Surrogate-model predictions

1. SnO2, Cu_int, q = +3, rutile: ML-predicted r2SCAN migration barrier 0.49 eV
2. zircon-type HfSiO4, first-neighbour pair formed by Mg occupying one Hf site and the C_i defect: ML-HSE06 (remark: shallow levels aren't counted) 0/-1 level relative to the VBM 4.07 eV
3. Al (Fm-3m), Al-site Y with an adjacent Al vacancy, fcc: ML-estimated r2SCAN migration barrier 1.12 eV
4. monoclinic HfO2 (P21/c), Fe substituting for Hf paired with substitutional Ta on the Hf sublattice: surrogate HSE06 charge-conserving binding energy for Fe_Hf(-2) + Ta_Hf(0) → Fe_Hf–Ta_Hf(-2) 0.16 eV
5. α-quartz SiO2 (P3221), niobium at a silicon site paired with a silicon atom at an interstitial site: ML-HSE06 binding energy of the complex formed via Nb_Si(+1) + Si_i(0) → Nb_Si–Si_i(+1) 2.81 eV
6. zircon, ZrSiO4, Si at a site normally held by O as a nearest neighbour of Mo occupying one Si site: ML-estimated HSE06 binding energy (positive if they attract) (Fermi level at the valence band's top) -2.4 eV
7. HfZrO4 (Pc), substitutional Ta on the Hf sublattice paired with an extra, interstitial Cu atom, an ordered alloy: ML-predicted HSE06 (remark: shallow levels aren't counted) -3/-4 transition level relative to the CBM (downward) 0.31 eV
8. BeO (P63mc), Ti in interstitial configuration with charge 0, wurtzite: estimated HSE06 rate-limiting migration barrier 1.18 eV
9. beta-Ga2O3, Ni at an interstitial site with Zr occupying one Ga site as its nearest neighbour: ML-HSE06 fixed-charge binding energy (q = +2) -0.5 eV
10. bixbyite In2O3, Lu on In's site next to a vacancy of In: ML-predicted HSE06 binding energy (positive if they attract) (Fermi level at the conduction band's bottom) 0.15 eV
11. zinc-blende InP (F-43m), nearest-neighbor pair of O in place of one P atom and a Na_In substitution: ML-HSE06 pair binding energy for a Fermi level at the conduction band's bottom 1.46 eV
12. hexagonal GaN, Mo on Ga's site next to interstitial N: surrogate HSE06 (remark: shallow levels aren't counted) location of ε(0/-1) above the valence band edge 3.07 eV
13. bixbyite Y2O3, complex of substitutional Ga on the O sublattice and a F interstitial: surrogate HSE06 (remark: shallow levels aren't counted) 0/-1 charge-state transition energy above the VBM 3.67 eV
14. diamond cubic Si (Fd-3m), one Zn atom in place of a host Si atom directly beside a single In atom replacing Si: surrogate HSE06 (remark: shallow levels aren't counted) ε(+1/0) − E_V 0.01 eV
15. bulk 2H-MoS2, Se_S-Zn_Mo pair: surrogate HSE06 (remark: shallow levels aren't counted) transition level below conduction band (-1/-2) 0.77 eV
16. TiO2, Ti-site Mn with an adjacent Ti vacancy [-1], rutile: ML-r2SCAN diffusion barrier 2.11 eV
17. fluorite CaF2, nearest-neighbour pair of Ga at a site normally held by Ca and B on the Ca sublattice: ML-estimated HSE06 binding energy with pair and constituents neutral 2.68 eV
18. zinc-blende ZnSe, C_int [-2]: estimated r2SCAN migration barrier 0.98 eV
19. sinoite (Si2N2O), nearest-neighbour configuration of the As_N substitutional defect and a single B atom replacing Si: surrogate HSE06 (remark: shallow levels aren't counted) +3/+2 level relative to the VBM 0.25 eV
20. tetragonal SrTiO3, interstitially diffusing I carrying total charge -1: ML-estimated r2SCAN kinetic barrier to long-range diffusion 1.48 eV
21. 4H-SiC (P63mc), P on Si's site next to a vacancy of Si: ML-HSE06 binding energy of the complex formed via P_Si(+1) + v_Si(-4) → P_Si–v_Si(-3) 1.92 eV
22. zinc-blende BAs, Sc on B's site next to Ti on B's site: surrogate HSE06 (remark: shallow levels aren't counted) thermodynamic +1/0 level above the valence band 1.11 eV
23. InGaZnO4 (P2/m), single Be atom replacing In paired with As on the Ga sublattice at nearest-neighbour distance, an ordered alloy: estimated HSE06 binding energy (positive if they attract) (Fermi level at the conduction band's bottom) 0.25 eV
24. SiGe (F-43m), Nb interstitial [+1], ordered zinc-blende: surrogate r2SCAN migration barrier 1.82 eV
25. α-Al2O3, Sn_Al-Ni_i pair: ML-predicted HSE06 energy released by the reaction Sn_Al(+1) + Ni_i(+2) → Sn_Al–Ni_i(+3) -0.98 eV
26. WSe2, +1 state of diffusing B interstitials, bulk 2H: ML-predicted HSE06 migration barrier 1.09 eV
27. zinc-blende GaP (F-43m), I_P-Zn_Ga complex: ML-HSE06 (remark: shallow levels aren't counted) transition level below conduction band (+1/-1) 0.01 eV
28. baddeleyite (ZrO2), complex of substitutional F on the O site and Ba substituting for Zr at nearest-neighbour separation: ML-estimated HSE06 binding energy (positive if they attract) (Ba_Zr(-2) + F_O(+1) → Ba_Zr–F_O(-1)) 0.9 eV
29. hexagonal La2O3, nearest-neighbour configuration of one Co atom in an interstitial position and the Zr_La substitutional defect: ML-HSE06 (remark: shallow levels aren't counted) E_C − ε(+4/+3) 3.86 eV
30. zinc-blende ZnTe, nearest-neighbor pair of an O atom at an interstitial site and I at a Te site: ML-predicted HSE06 binding energy for all-neutral constituents 0.2 eV
31. ZnO (P63mc), interstitially diffusing B in the -1 charge state, wurtzite: ML-r2SCAN migration enthalpy 1.3 eV
32. LiTaO3, Sb atom at an interstitial site in the +5 charge state, rhombohedral: ML-predicted r2SCAN migration barrier 3.77 eV